Machine-learning estimates, not calculations

We ran estimated hybrid DFT (HSE06) on the S_O-Sn_Zn complex in B4 ZnO (remark: shallow levels aren't counted) and found that its E_CBM - E(0/+) is 0.07 eV.